Estimated by a model fitted to DFT

1. CdTe (F-43m, cubic), interstitial vanadium diffusion, zinc-blende, charge state +2: ML-r2SCAN migration barrier 1 eV
2. SiC (P63mc), La_C + V_C complex in the +1 charge state, 4H: surrogate HSE06 long-range migration barrier 5.42 eV